ML estimates for materials that may not exist (not calculations)

* β-Ga2O3–β-(Al0.75In0.25)2O3 heterointerface, pseudomorphic on β-AlGaO3(010): an ML model of a dielectric-dependent hybrid + SOC (remark: this method failed a lab check) CBO (second layer − the first layer) 0.77 eV
* SrHf0.75Sn0.25O3–Ba0.5Sr0.5TiO3 heterointerface, pseudomorphic on SrTiO3(001): an ML model of a dielectric-dependent hybrid + SOC (remark: this method failed a lab check) CBO (second layer − the first layer) -2.61 eV
* β-(In0.125Ga0.875)2O3–β-Al0.25In0.25Ga1.5O3 heterointerface, pseudomorphic on β-Al0.5In0.5GaO3(010): an ML model of a dielectric-dependent hybrid + SOC (remark: this method failed a lab check) CBO (second layer − the first layer) 0.20 eV
* KNbO3/BaZr0.25Ti0.75O3 on BaSn0.5Ge0.5O3(001): an ML model of a dielectric-dependent hybrid + SOC (remark: this method failed a lab check) CBO (second layer − the first layer) 0.44 eV
* β-Al0.75In0.25GaO3–β-(Al0.375Ga0.625)2O3 heterointerface, pseudomorphic on β-Al0.5Ga1.5O3(010): an ML model of a dielectric-dependent hybrid + SOC (remark: this method failed a lab check) CBO (second layer − the first layer) 0.30 eV
* PbHf0.25Ti0.75O3–Y0.5Bi0.5ScO3 heterointerface, pseudomorphic on NaNbO3(001): an ML model of a dielectric-dependent hybrid + SOC (remark: this method failed a lab check) CBO (second layer − the first layer) 1.73 eV
* β-AlIn0.25Ga0.75O3–β-Al1.25In0.5Ga0.25O3 heterointerface, pseudomorphic on β-Ga2O3(001): an ML model of a dielectric-dependent hybrid + SOC (remark: this method failed a lab check) CBO (second layer − the first layer) -0.09 eV
* K0.5Ag0.5TaO3/NaTaO3 on Y0.5Bi0.5GaO3(001): an ML model of a dielectric-dependent hybrid + SOC (remark: this method failed a lab check) CBO (second layer − the first layer) 0.35 eV
* β-Al0.5In0.5GaO3–β-(Al0.25Ga0.75)2O3 heterointerface, pseudomorphic on β-Al0.5Ga1.5O3(−201): an ML model of a dielectric-dependent hybrid + SOC (remark: this method failed a lab check) CBO (second layer − the first layer) 0.32 eV
* Ba0.5Pb0.5Hf0.75Sn0.25O3–Sr0.5Pb0.5Sn0.5Ti0.5O3 heterointerface, pseudomorphic on KNbO3(001): an ML model of a dielectric-dependent hybrid + SOC (remark: this method failed a lab check) CBO (second layer − the first layer) 0.00 eV
* β-AlIn0.25Ga0.75O3–β-Al0.5In0.25Ga1.25O3 heterointerface, pseudomorphic on β-AlGaO3(010): an ML model of a dielectric-dependent hybrid + SOC (remark: this method failed a lab check) CBO (second layer − the first layer) -0.41 eV
* PbZr0.5Hf0.5O3–LaLuO3 heterointerface, pseudomorphic on Ba0.5Pb0.5Zr0.5Sn0.5O3(001): an ML model of a dielectric-dependent hybrid + SOC (remark: this method failed a lab check) CBO (second layer − the first layer) 2.84 eV
* β-(Al0.375Ga0.625)2O3–β-(In0.25Ga0.75)2O3 heterointerface, pseudomorphic on β-Al1.25In0.5Ga0.25O3(−201): an ML model of a dielectric-dependent hybrid + SOC (remark: this method failed a lab check) CBO (second layer − the first layer) -0.68 eV
* Ba0.5Pb0.5TiO3–PbHf0.5Sn0.5O3 heterointerface, pseudomorphic on Ba0.5Ca0.5HfO3(001): an ML model of a dielectric-dependent hybrid + SOC (remark: this method failed a lab check) CBO (second layer − the first layer) 0.73 eV
* CaSnO3–NaNbO3 heterointerface, pseudomorphic on SrSnO3(001): an ML model of a dielectric-dependent hybrid + SOC (remark: this method failed a lab check) CBO (second layer − the first layer) -0.69 eV
* BiAl0.75Sc0.25O3–SrHfO3 heterointerface, pseudomorphic on CaTiO3(001): an ML model of a dielectric-dependent hybrid + SOC (remark: this method failed a lab check) CBO (second layer − the first layer) 1.91 eV